Properties predicted by machine learning for materials that may not exist:

At the ML-r²SCAN+U level, WO₂F [C2/c, #15] shows a F_vib(1000 K) of -234 meV/atom.

At the ML-r²SCAN+rVV10 level, FrAuBr₃ [C2/m, #12] shows a F_vib(1000 K) of -603 meV/atom.

According to ML-DFT (r2SCAN), Rb₂PO₃F [Pnma, #62] has a F_vib(1000 K) of -316 meV/atom.

At the ML-DFT (r2SCAN) level, Tm₃Mo₃BrCl₂O₁₂ [R3, #146] shows a F_vib(1000 K) of -267 meV/atom.

At the ML-DFT (r2SCAN) level, Sr2Ti4O9F2 [C2/m] shows a F_vib(1000 K) of -226 meV/atom.

At the ML-DFT (r2SCAN) level, CuSi₂P₃ [Cc, #9] shows a F_vib(1000 K) of -247 meV/atom.

At the ML-r²SCAN+U level, La₃Ti₃Ni₂RuO₁₈ [P321, #150] shows a F_vib(1000 K) of -220 meV/atom.

At the ML-r²SCAN+rVV10 level, AlS₂ [P1̄, #2] shows a F_vib(1000 K) of -282 meV/atom.

At the ML-DFT (r2SCAN) level, Ag₂Cr₃US₈ [Pmna, #53] shows a F_vib(1000 K) of -342 meV/atom.

At the ML-DFT (r2SCAN) level, AgGaSeO [I2₁2₁2₁, #24] shows a F_vib(1000 K) of -396 meV/atom.

According to ML-DFT (r2SCAN), PdAgAlO₆ [P4₂nm, #102] has a F_vib(1000 K) of -168 meV/atom.

According to ML-r²SCAN+U+rVV10, Si₅Br₂Cl₃O₅ [Pbcn, #60] has a F_vib(1000 K) of -261 meV/atom.